{"compound": "Hg3Rh2Y2", "space_group": "#12", "method": "ML-r2SCAN", "lowest free-carrier plasma energy [eV]": 3.18}
{"compound": "CoMo8", "space_group": "#139", "method": "ML-r2SCAN", "lowest free-carrier plasma energy [eV]": 3.86}
{"compound": "Au2Ba3Si2", "space_group": "#71", "method": "ML-r2SCAN", "lowest free-carrier plasma energy [eV]": 1.34}
{"compound": "RhNiVNb", "space_group": "#47", "method": "ML-r2SCAN", "lowest free-carrier plasma energy [eV]": 4.53}
{"compound": "Zr2HfB6", "space_group": "#191", "method": "ML-r2SCAN", "lowest free-carrier plasma energy [eV]": 4.51}
{"compound": "Sc3GeMn8", "space_group": "P1", "method": "ML-r2SCAN", "lowest free-carrier plasma energy [eV]": 0.86}
{"compound": "Cu3HfMg", "space_group": "#63", "method": "ML-r2SCAN", "lowest free-carrier plasma energy [eV]": 3.40}
{"compound": "Ir6TiBa", "space_group": "#123", "method": "ML-r2SCAN", "lowest free-carrier plasma energy [eV]": 2.72}